ML estimates for real and hypothetical materials (not simulated directly):

Within ML-r²SCAN, Cu5Y2Si3 (No. 36) is found to have a resistivity times mean free path along worst axis of 41.4 ×10⁻¹⁶ Ω m².

CrVGe2 (No. 14) was studied in ML-r²SCAN, where its resistivity times mean free path along worst axis equals 90 ×10⁻¹⁶ Ω m².